1. Zn2(SbO4)(OH) (Pnnm): ML-r2SCAN shifted to the HSE06 gap onset of direct absorption at 1 per μm 3.90 eV
2. Na2Hg3S4 (Pmmn, No. 59): ML-r2SCAN vibrational free energy (600 K) -209 meV/atom